# Values estimated by a neural network

non-crystalline (Nb$_2$O$_5$)$_{0.75}$(B$_2$O$_3$)$_{0.25}$ by ML-r²SCAN with HSE06's shift (remark: a learned potential made the glass; this method failed a lab check) -> estimated optical band gap E$_g$ from the Tauc plot 4.22 eV
non-crystalline Sc$_2$O$_3$–Y$_2$O$_3$ (59 mol% Sc$_2$O$_3$, 41 mol% Y$_2$O$_3$) by ML-r²SCAN with HSE06's shift (remark: a learned potential made the glass; this method failed a lab check) -> estimated optical band gap E$_g$ from the Tauc plot 5.39 eV
non-crystalline (BaO)$_{0.795}$(Bi$_2$O$_3$)$_{0.205}$ by ML-r²SCAN with HSE06's shift (remark: a learned potential made the glass; this method failed a lab check) -> estimated optical band gap E$_g$ from the Tauc plot 3.17 eV
non-crystalline Ta$_{0.88}$La$_{0.12}$O$_{1.12}$N$_{0.84}$ by ML-r²SCAN with HSE06's shift (remark: a learned potential made the glass; this method failed a lab check) -> estimated optical band gap E$_g$ from the Tauc plot 3.30 eV
amorphous B38Si32Al30 oxynitride with 62% N by ML-r²SCAN with HSE06's shift (remark: a learned potential made the glass; this method failed a lab check) -> estimated optical band gap E$_g$ from the Tauc plot 4.77 eV
non-crystalline Zr$_{0.63}$Si$_{0.22}$Hf$_{0.15}$O$_{1.66}$N$_{0.23}$ by ML-r²SCAN with HSE06's shift (remark: a learned potential made the glass; this method failed a lab check) -> estimated optical band gap E$_g$ from the Tauc plot 4.22 eV
non-crystalline Al$_2$O$_3$–B$_2$O$_3$ (93 mol% Al$_2$O$_3$, 7 mol% B$_2$O$_3$) by ML-r²SCAN with HSE06's shift (remark: a learned potential made the glass; this method failed a lab check) -> estimated optical band gap E$_g$ from the Tauc plot 5.65 eV
non-crystalline (SiO$_2$)$_{0.652}$(CaO)$_{0.196}$(Nb$_2$O$_5$)$_{0.087}$(SnO$_2$)$_{0.065}$ by ML-r²SCAN with HSE06's shift (remark: a learned potential made the glass; this method failed a lab check) -> estimated optical band gap E$_g$ from the Tauc plot 4.81 eV
non-crystalline HfO$_2$–ZnO–SiO$_2$ (92 mol% HfO$_2$, 5 mol% ZnO, 3 mol% SiO$_2$) by ML-r²SCAN with HSE06's shift (remark: a learned potential made the glass; this method failed a lab check) -> estimated optical band gap E$_g$ from the Tauc plot 5.45 eV
non-crystalline Ga$_{20}$Te$_{51}$Se$_{29}$ (at.%) by ML-r²SCAN with HSE06's shift (remark: a learned potential made the glass; this method failed a lab check) -> estimated optical band gap E$_g$ from the Tauc plot 0.74 eV
amorphous Al59Y41 oxide by ML-r²SCAN with HSE06's shift (remark: a learned potential made the glass; this method failed a lab check) -> estimated optical band gap E$_g$ from the Tauc plot 5.71 eV
a-Sn$_{92}$In$_8$ (at.%) by ML-r²SCAN with HSE06's shift (remark: a learned potential made the glass; this method failed a lab check) -> estimated optical band gap E$_g$ from the Tauc plot 0.43 eV
amorphous Co43Ge43P14 oxide by ML-r²SCAN with HSE06's shift (remark: a learned potential made the glass; this method failed a lab check) -> estimated optical band gap E$_g$ from the Tauc plot 4.49 eV
non-crystalline (Ta$_2$O$_5$)$_{0.68}$(Y$_2$O$_3$)$_{0.32}$ by ML-r²SCAN with HSE06's shift (remark: a learned potential made the glass; this method failed a lab check) -> estimated optical band gap E$_g$ from the Tauc plot 4.84 eV
amorphous Si97Ca3 oxide by ML-r²SCAN with HSE06's shift (remark: a learned potential made the glass; this method failed a lab check) -> estimated optical band gap E$_g$ from the Tauc plot 7.70 eV
non-crystalline Si$_{0.71}$Zr$_{0.29}$O$_{1.11}$N$_{0.6}$ by ML-r²SCAN with HSE06's shift (remark: a learned potential made the glass; this method failed a lab check) -> estimated optical band gap E$_g$ from the Tauc plot 3.94 eV
non-crystalline (La$_2$O$_3$)$_{0.459}$(Na$_2$O)$_{0.18}$(Al$_2$O$_3$)$_{0.162}$(TiO$_2$)$_{0.198}$ by ML-r²SCAN with HSE06's shift (remark: a learned potential made the glass; this method failed a lab check) -> estimated optical band gap E$_g$ from the Tauc plot 4.80 eV
amorphous Si44Hf43Ta13 oxide by ML-r²SCAN with HSE06's shift (remark: a learned potential made the glass; this method failed a lab check) -> estimated optical band gap E$_g$ from the Tauc plot 5.34 eV
non-crystalline Ge$_{10}$Sb$_{25}$S$_{65}$ (at.%) by ML-r²SCAN with HSE06's shift (remark: a learned potential made the glass; this method failed a lab check) -> estimated optical band gap E$_g$ from the Tauc plot 2.12 eV
non-crystalline Zn$_{21}$Sb$_{36}$Se$_{16}$S$_{27}$ (at.%) by ML-r²SCAN with HSE06's shift (remark: a learned potential made the glass; this method failed a lab check) -> estimated optical band gap E$_g$ from the Tauc plot 0.96 eV
non-crystalline La$_{30}$As$_{23}$Te$_{22}$Se$_{25}$ (at.%) by ML-r²SCAN with HSE06's shift (remark: a learned potential made the glass; this method failed a lab check) -> estimated optical band gap E$_g$ from the Tauc plot 1.57 eV
non-crystalline (Ta$_2$O$_5$)$_{0.66}$(La$_2$O$_3$)$_{0.34}$ by ML-r²SCAN with HSE06's shift (remark: a learned potential made the glass; this method failed a lab check) -> estimated optical band gap E$_g$ from the Tauc plot 4.92 eV
non-crystalline Ge$_{23}$Se$_{70}$S$_7$ (at.%) by ML-r²SCAN with HSE06's shift (remark: a learned potential made the glass; this method failed a lab check) -> estimated optical band gap E$_g$ from the Tauc plot 1.80 eV
non-crystalline S$_{80}$Al$_{20}$ by ML-r²SCAN with HSE06's shift (remark: a learned potential made the glass; this method failed a lab check) -> estimated optical band gap E$_g$ from the Tauc plot 2.37 eV
amorphous Al77Si18Y5 oxide by ML-r²SCAN with HSE06's shift (remark: a learned potential made the glass; this method failed a lab check) -> estimated optical band gap E$_g$ from the Tauc plot 5.96 eV
non-crystalline (SiO$_2$)$_{0.678}$(B$_2$O$_3$)$_{0.109}$(GeO$_2$)$_{0.172}$(Li$_2$O)$_{0.04}$ by ML-r²SCAN with HSE06's shift (remark: a learned potential made the glass; this method failed a lab check) -> estimated optical band gap E$_g$ from the Tauc plot 6.23 eV
amorphous Ta70P17Zr13 oxide by ML-r²SCAN with HSE06's shift (remark: a learned potential made the glass; this method failed a lab check) -> estimated optical band gap E$_g$ from the Tauc plot 4.77 eV
non-crystalline TiO$_2$–Nb$_2$O$_5$–TeO$_2$–Ta$_2$O$_5$ (84.8 mol% TiO$_2$, 6 mol% Nb$_2$O$_5$, 6.5 mol% TeO$_2$, 2.7 mol% Ta$_2$O$_5$) by ML-r²SCAN with HSE06's shift (remark: a learned potential made the glass; this method failed a lab check) -> estimated optical band gap E$_g$ from the Tauc plot 3.93 eV
amorphous Al90Y10 oxide by ML-r²SCAN with HSE06's shift (remark: a learned potential made the glass; this method failed a lab check) -> estimated optical band gap E$_g$ from the Tauc plot 5.78 eV
non-crystalline As$_{63}$S$_{37}$ (at.%) by ML-r²SCAN with HSE06's shift (remark: a learned potential made the glass; this method failed a lab check) -> estimated optical band gap E$_g$ from the Tauc plot 1.45 eV
non-crystalline In$_{43}$As$_{36}$Se$_5$S$_{16}$ (at.%) by ML-r²SCAN with HSE06's shift (remark: a learned potential made the glass; this method failed a lab check) -> estimated optical band gap E$_g$ from the Tauc plot 0.70 eV
non-crystalline Al$_{41}$Te$_{28}$Se$_{31}$ (at.%) by ML-r²SCAN with HSE06's shift (remark: a learned potential made the glass; this method failed a lab check) -> estimated optical band gap E$_g$ from the Tauc plot 1.87 eV